Estimates for ideal, clean interfaces

Task: estimate the estimated r²SCAN+rVV10 result for R-3m RbSmSe2 (10-14) deposited on I4/mmm Ca4P2O (001).
Answer: work of separation 1.03 J/m²

Task: estimate the estimated r²SCAN+rVV10 result for Pm-3n W(100) on Pbca HfO2(010) (remark: this method failed a lab check: work of separation).
Answer: work of separation 2.91 J/m²

Task: estimate the estimated r²SCAN+rVV10 result for Fm-3m zirconia (110) deposited on Fm-3m lithium sulfide (110).
Answer: work of separation 1.01 J/m²

Task: estimate the estimated r²SCAN+rVV10 result for I4/mmm indium (101) deposited on R3m nickel(II) sulfide (10-11).
Answer: work of separation 1.37 J/m²